compound; method; n-type SBH [eV]
Cu3Au(111) on LiAlO2(100) (γ-LiAlO2 structure); ML-r²SCAN+rVV10 with HSE06 band edges; 2.71
TiAl(101) on ZnF2(100) (rutile structure); ML-r²SCAN+rVV10 with HSE06 band edges; 1.12
Rh(001) in contact with Ga2O3(0001) (corundum structure); ML-r²SCAN+rVV10 with HSE06 band edges; 1.87
W(110) in contact with Sr2TiO4(001) (K2NiF4 structure); ML-r²SCAN+rVV10 with HSE06 band edges; -0.19
TiAl(101) in contact with SiO2(001) (α-cristobalite structure); ML-r²SCAN+rVV10 with HSE06 band edges; 2.76
Pd(001) in contact with CaWO4(112) (scheelite structure); ML-r²SCAN+rVV10 with HSE06 band edges; 1.91
Cr(110) in contact with SrO(001) (rock salt structure); ML-r²SCAN+rVV10 with HSE06 band edges; 1.60
Ca(001) in contact with LaAlO3(10−10) (rhombohedral perovskite structure); ML-r²SCAN+rVV10 with HSE06 band edges; 0.76
Ni(001) on LaInO3(001) (orthorhombic perovskite structure); ML-r²SCAN+rVV10 with HSE06 band edges; 1.45
Pt3Sn(111) on LaInO3(001) (orthorhombic perovskite structure); ML-r²SCAN+rVV10 with HSE06 band edges; 2.09
Ni(111) on HfGeO4(112) (scheelite structure); ML-r²SCAN+rVV10 with HSE06 band edges; 2.89
Pd(111) on TiO2(101) (anatase structure); ML-r²SCAN+rVV10 with HSE06 band edges; 0.46
Pd(001) in contact with V2O5(001) (shcherbinaite structure); ML-r²SCAN+rVV10 with HSE06 band edges; 0.54
In(101) in contact with CaWO4(112) (scheelite structure); ML-r²SCAN+rVV10 with HSE06 band edges; 1.05
Bi(0001) on YOF(0001) (rhombohedral oxyfluoride structure); ML-r²SCAN+rVV10 with HSE06 band edges; 3.09
Au(111) in contact with CaMoO4(001) (scheelite structure); ML-r²SCAN+rVV10 with HSE06 band edges; 1.17